Estimates, from a fitted model

ML-estimated formation energy [eV/atom]
Ga0.1Fe0.9F3, -2.6
Sm2Ge2O7, -2.9
TbRhS3, -1.4
Sn7Te2Se3S9, -0.45
BaCa5Te6, -1.9
GaSn, -0.02
Sr2WS2O11, -2.3
Zn2SiS4, -1.0
SrCe0.9Y0.1O2.975, -3.5
LiEr5, -0.04
Eu12Ag7As7O9, -1.8
CsClO2F2, -1.1
Nd3La5O12, -3.7
FeBi3, 0.10
HfAu, -0.59
HfTb, -0.08
PtNi2, -0.09
RuBi2, 0.08
Ti0.96Si0.04N1.11O0.1, -1.8
S5Ir2, -0.48
YTl2, -0.42
Cd3Cl8, -1.2
Ga1.81Fe0.19O3, -2.2
KBiCl4, -1.5
Ni5S, -0.18
ErRhS3, -1.4
Nb5Sn3, -0.27
CaSe3, -1.1
DyAgO2, -2.5
K2BaTaO3F3, -3.2
Sn3Yb5, -0.76
Al4S, -0.34